compound  symmetry  system  method  remark  result
InGaO3  P6_3/mmc, hexagonal  Zn substituting for Ga (Zn_Ga)  an ML model of the study of a defect (r2SCAN, against HSE06's band edges, with one trapped carrier's self-interaction removed)  further charges may be stable  defect formation energy at mid-gap under the most favorable growth conditions 1.60 eV
HfO2  P42/nmc  interstitial H, in the growth that favours it most  ML-r2SCAN with HSE06 band edges  further charges may be stable  formation energy with the Fermi level at midgap 1.46 eV